At the ML-r2SCAN+rVV10 with HSE06 band edges level, Pnma Ni2Si(001) on C2/c Al2Ge2O7(100) (remark: this method failed a lab check) shows an electron barrier height of 1.99 eV. According to ML-r2SCAN+rVV10 with HSE06 band edges, the L12 ScRh3(110)/cubic CdTe(110) interface (remark: this method failed a lab check) has an electron barrier height of 0.17 eV. According to ML-r2SCAN+rVV10 with HSE06 band edges, the cubic ZrN(100)/hexagonal MoTe2(0001) interface (remark: this method failed a lab check) has an electron barrier height of 0.26 eV. According to ML-r2SCAN+rVV10 with HSE06 band edges, the tetragonal PdHg(110)/antifluorite K2Te(110) interface (remark: this method failed a lab check) has an electron barrier height of 0.99 eV. According to ML-r2SCAN+rVV10 with HSE06 band edges, P4/mbm Mo3B2(100) on I-42m Cu2HgGeS4(001) (remark: this method failed a lab check) has an electron barrier height of 0.56 eV. According to ML-r2SCAN+rVV10 with HSE06 band edges, the CrB-type TaB(001)/rhombohedral AgScO2(01-12) interface (remark: this method failed a lab check) has an electron barrier height of 0.95 eV. According to ML-r2SCAN+rVV10 with HSE06 band edges, the cubic Ca(111)/tetragonal Cu2ZnSiTe4(110) interface, fit 3 (remark: this method failed a lab check) has an electron barrier height of 0.26 eV. According to ML-r2SCAN+rVV10 with HSE06 band edges, the cubic ScPt(110)/cubic Li2Te(111) interface (remark: this method failed a lab check) has an electron barrier height of 0.94 eV.